Q: What does ML-r2SCAN+rVV10 give for the Sb (01-12)/1L SnS contact?
A: The unrelaxed work of separation is 0.43 J/m².

Task: estimate the ML-r²SCAN result for a neutral vacancy on the O sublattice (V_O) in SiB2O5 (Cmc21) (O-rich conditions).
Answer: defect formation energy 5.83 eV

Q: What does ML-r2SCAN with HSE06 band edges give for S at the F position (S_F) in Mg5(BO3)3F (Pnma) (remark: further charges may be stable)?
A: The transition level above valence band (+1/0) is 2.40 eV.

Task: estimate the ML-r²SCAN result for AlMg2Sn3 (Cmmm).
Answer: plasma frequency 8.57 eV

Q: What does ML-r2SCAN, quasi-harmonic to first order give for MgY2O4 (Pnma)?
A: The mean linear thermal expansion at 300 K by r2SCAN is 8.4 10⁻⁶/K.

Q: What does ML-r²SCAN give for amorphous Mg47B25Si15Zr13 (remark: a learned potential made the glass; the modulus is about 15% above a fully relaxed glass's)?
A: The Young's modulus is 77 GPa.

Task: estimate the ML-r²SCAN result for Na3Al2GaH6 (Pnma).
Answer: mean electron mass 0.50 m_e

Q: What does ML-r2SCAN+rVV10 give for the (112) surface of Be2Ge3As2Te (P-4m2)?
A: The surface energy is 1.01 J/m2.